Calculated results with some random noise added

TaC, Re_Ta–V_Ta pair, rock-salt; approximate r2SCAN (remark: The lowest form has the vacancy as far from the guest as the definition allows, so they may repel, and be kept together only by the definition); energy barrier for diffusion (excluding formation) (in all three dimensions) 4.99 eV
rutile SnO2, Sn-site Ti with an adjacent Sn vacancy carrying total charge -4; approximate HSE06; activation energy for migration (along [0 0 1]) 3.52 eV